Compound  Symmetry  Functional  Result
PdSeO3  C2/m  ML-r2SCAN and r2SCAN+rVV10  total (electronic + ionic) dielectric constant 7.1
1L-MoSSe (S side down)/Y(0001) interface  -  ML-r2SCAN+rVV10  rigid work of separation 2.52 J/m²